# Estimates from a network trained on simulations

Within ML-HSE06, BaBiO2Br (Cmcm) is found to have an electronic contribution to the dielectric constant of 3.90.

Within ML-HSE06, on the structure from r²SCAN+U, NiZrO3 (R3c) is found to have an electronic contribution to the dielectric constant of 4.54.

Ca2Cu(SeO3)3 (P-1) was studied in ML-HSE06, where its electronic contribution to the dielectric constant equals 3.14.

monoclinic Na2BeIn2Ag2SeS5 (C2/m) was studied in ML-r²SCAN and r²SCAN+rVV10, where its electronic contribution to the dielectric constant equals 5.94.

cubic Li3NbO4 (trilithium niobate) (I-43m) was studied in ML-HSE06, where its electronic contribution to the dielectric constant equals 3.60.

Within ML-r²SCAN, orthorhombic Zn3Re6Si11C2N4O6 (Pmn2_1) is found to have an ε∞ (r2SCAN) of 8.8.

triclinic SrCa3La2Sb2O12 (P1) was studied in ML-r²SCAN, where its ε∞ (r2SCAN) equals 3.81.

rhombohedral Mn2AlCr3Se8 (R-3m) was studied in ML-HSE06, where its electronic contribution to the dielectric constant equals 8.2.

Within ML-HSE06, rhombohedral Na2Ga2Te3 (R32) is found to have an electronic contribution to the dielectric constant of 6.80.

monoclinic Ba4OI6 (C2/m) was studied in ML-HSE06, where its electronic contribution to the dielectric constant equals 3.64.

Within ML-HSE06, triclinic Ca2Sc2O5 (P-1) is found to have an electronic contribution to the dielectric constant of 3.56.

Within ML-HSE06, Te3ZrO8 (P-1) is found to have an electronic contribution to the dielectric constant of 4.40.